## Fm-3m Pd(110) on Cmcm Ta3N5(110)
ML-r²SCAN+rVV10 with HSE06 band edges results
remark: this method failed a lab check
n-type SBH: 0.66 eV